Machine-learning estimates for materials that may not exist

ML-r2SCAN gives LaScMgGa [P4mm, No. 99] an estimated energy gap of 0.0 eV.
ML-r2SCAN gives La7Bi16PdRu4Pt12 [R3m, No. 160] an estimated energy gap of 0.0 eV.